formula; theory; remark; hole barrier from the first layer into the second [eV]
Al0.8125Ga0.1875As0.4375P0.5625/AlP on InP(001); ML-HSE06+SOC; this method failed a lab check; 0.23